Surrogate-model predictions

{"formula": "Pnma SrNbO₃(100) on Fm3̄m Al(110)", "xc": "ML-estimated r2SCAN+rVV10", "ideal work of separation [J/m^2]": 1.89}
{"formula": "Fm3̄m Co₂FeAl(100) on P4̄m2 AlInP₂(100) [zincblende (110)]", "xc": "ML-estimated r2SCAN+rVV10", "remark": "this method failed a lab check: work of separation", "ideal work of separation [J/m^2]": 3.01}